Machine-learning estimates (not simulated directly):

Crystal & Symmetry & Functional & Static dielectric constant ε$_{0}$ \\
\hline
As2 Ba1 O6 & C2 & ML-r2SCAN+U and HSE06 & 9.1 \\
Al3 F15 S3 Sb1 Sm3 & P2$_{1}$/c & ML-r2SCAN and r2SCAN+rVV10 & 11.2 \\
Be3Zn6CdSi3Se16 & P-1 & ML-r2SCAN and r2SCAN+rVV10 & 9.1 \\
CsPd2S3 & R-3m & ML-r2SCAN & 10.6 \\
CuAl3As2Se2 & P-4m2 & ML-r2SCAN & 9.6 \\
AgReO4 & I41/a & ML-r2SCAN & 8.6 \\
C$_{9}$H$_{11}$ClCuN$_{6}$ & Pmn2$_{1}$ & ML-r2SCAN and r2SCAN+rVV10 & 4.03 \\
Bi2 Cl1 Lu1 O4 & P4/mmm & ML-r2SCAN & 24.0 \\
Hg1 O6 Sr2 W1 & P2$_{1}$/c & ML-r2SCAN & 29.9 \\
O5 S1 Sn1 & C2/c & ML-HSE06 & 8.0 \\
Li3VWO7 & C2/c & ML-r2SCAN & 11.1 \\
CrAlSiO4 & P-6c2 & ML-r2SCAN & 8.0 \\
laurionite-type Ba(OH)I & - & ML-r2SCAN and r2SCAN+rVV10 & 8.4 \\
Tl2PbO4 & Fd-3m & ML-r2SCAN & 22.5 \\
La2 Mo3 O12 & C2/c & ML-r2SCAN & 12.3 \\
Al1 B1 Mg1 O4 & P2$_{1}$ & ML-r2SCAN+U and HSE06 & 6.6 \\
B2 Cu1 F8 & P4$_{3}$32 & ML-r2SCAN+rVV10 and HSE06 & 3.75 \\
B2 K1 O6 V1 & P2$_{1}$ & ML-HSE06 & 6.39 \\
TiMnCrFeO6 & P1 & ML-HSE06 & 19.6 \\
ordered BaV$_{2}$ZnSe$_{2.8}$S$_{4.2}$ & C2/m & ML-r2SCAN & 12.1 \\
O3 Sn2 Zn1 & Fd$\bar{3}$m & ML-r2SCAN and HSE06 & 15.6 \\
Pt1 Sn1 Ti1 & F$\bar{4}$3m & ML-r2SCAN & 24.1 \\
Ca1 Hg2 O6 Te1 & R$\bar{3}$ & ML-r2SCAN and HSE06 & 16.1 \\
O6 W1 Zr2 & P4$_{2}$/nmc & ML-r2SCAN+U, with HSE06's ε∞ & 36.6 \\